Estimated by a model fitted to DFT

surrogate r2SCAN+rVV10 predicts that P-3m1 Ag2F(01-11) on P63/mmc MoSe2(0001) (remark: this method failed a lab check: work of separation) has an interfacial work of separation of 0.72 J m-2.